Estimates for ideal, clean interfaces

compound  functional  work per unit area to separate the interface into two free surfaces [J m⁻²]
cubic TaIr3(100) covered by tetragonal titanium hydride (101)  ML-estimated r2SCAN+rVV10  4.35
cubic Ta3Al2C(100) covered by cubic TbHg(100)  ML-estimated r2SCAN+rVV10  3.55